* RhMnYSi2 in #119: ML-PBEsol+SOC room-temperature resistivity 56 uOhm cm
* NpK2Br4Cl2 in #2: ML-r2SCAN+rVV10 effective mass of a hole (m*_h) 12.0 m_0
* Sn2ZrO6 in #31: ML-r²SCAN effective mass of a hole (m*_h) 2.34 m_0
* CoAg2AuSe4 in C2/m: ML-r²SCAN formation enthalpy -0.14 eV per atom
* GaAs0.6875Sb0.3125/Hg0.4375Zn0.5625Se0.8125Te0.1875 on InP(001): ML-HSE06+SOC (remark: this method failed a lab check) valence band lineup (GaAs0.6875Sb0.3125 measured from Hg0.4375Zn0.5625Se0.8125Te0.1875) 0.58 eV
* Hf4NSe5 in #12: ML-GGA-PBEsol room-temperature resistivity 104 uOhm cm
* Si0.3125Ge0.65625Sn0.03125/Ge0.375Si0.625 on a (001) Si substrate: ML-HSE06+SOC (remark: this method failed a lab check) conduction band lineup (Si0.625Ge0.375 measured from Si0.3125Ge0.65625Sn0.03125) -0.11 eV
* Bi (bismuth) in #166, Se at infinite dilution: ML-r2SCAN+rVV10 E_sol relative to the pure solute element -0.08 eV
* Sr4C3O10 in P63, O vacancy: ML-DD-RSH-CAM (remark: further charges may be stable) transition level ε(+/0) measured from the VBM 4.85 eV
* GaCu4Si6P in #215: ML-r²SCAN estimated band gap E_g 0.00 eV
* AlNb3Gd2 in #194, (0001) surface plane: ML-r²SCAN surface energy σ 1.53 J m-2
* AlN(11-20) covered by ZnSiO3(100): ML-r2SCAN+rVV10 (remark: this method failed a lab check) interfacial work of separation 2.24 J m-2
* AgSeF5 in Pnma: ML-r²SCAN effective mass of electrons 1.30 m_0
* Mg8GaPb7As16 in I-4: ML-HSEsol estimated band gap E_g 0.00 eV
* Hf19Y3As5C17 in #166: ML-r2SCAN+rVV10 formation enthalpy -1.08 eV per atom
* ZrBr2 (2L): ML-r2SCAN+rVV10 (remark: this method failed a lab check) work of adhesion 0.250 J m-2
* Zn(0001) in contact with SrHfO3(001): ML-r2SCAN+rVV10 with HSE06 band edges φ_Bn 1.96 eV
* monolayer PtSe2 on PtTe: ML-r2SCAN+rVV10 rigid work of separation 0.35 J m-2
* SnPd4Y3 in #6: ML-r²SCAN room-temperature resistivity 42.5 uOhm cm
* PdMo3Ti4 in #166, (02-21) surface plane: ML-r²SCAN work function φ 3.79 eV
* RbSbSiO5 in #33, (110) surface plane: ML-r2SCAN+rVV10 surface energy σ 1.20 J m-2
* Au8MoV8Nb3 in #139: ML-r²SCAN estimated band gap E_g 0.00 eV
* BiTbO2Cl2 in #99, (103) surface plane, from the bulk band edges: ML-HSE (remark: 4f levels left out) VBM depth below vacuum 7.28 eV
* In3RuMn3Si2 in #189: ML-r²SCAN plasma energy ħω_p 3.22 eV
* melt-quenched amorphous Se63Sb29Ge8: ML-r2SCAN+rVV10 (remark: a learned potential made the glass) mass per unit volume 4.92 g cm⁻³
* Zn4Au3Ag2 in #12, neutral missing Zn atom, at the Zn-rich extreme: ML-r²SCAN formation energy E_f 0.42 eV
* PtSnCl6 in #166: ML-HSE electronic dielectric constant 3.64
* LaOF (lanthanum oxyfluoride) in #166, La-site Mg: ML-HSE (remark: further charges may be stable) transition level ε(0/−) measured from the VBM 0.94 eV
* SbSI2Br in #8, (100) surface plane: ML-r2SCAN+rVV10 surface energy σ 0.14 J m-2
* CuZn(110) in contact with YOF(0001): ML-r2SCAN+rVV10 with HSE06 band edges φ_Bn 3.22 eV
* melt-quenched amorphous HfO2–Al2O3–ZrO2 (65.1 mol% HfO2, 20.5 mol% Al2O3, 14.5 mol% ZrO2): ML-r2SCAN+rVV10 (remark: a learned potential made the glass) mass per unit volume 7.29 g cm⁻³
* In0.375Ga0.625As0.0625Sb0.9375/Al0.0625Ga0.9375As0.3125Sb0.6875 on a (001) InAs substrate: ML-HSE06+SOC (remark: this method failed a lab check) conduction band lineup (Al0.0625Ga0.9375As0.3125Sb0.6875 measured from In0.375Ga0.625As0.0625Sb0.9375) -0.09 eV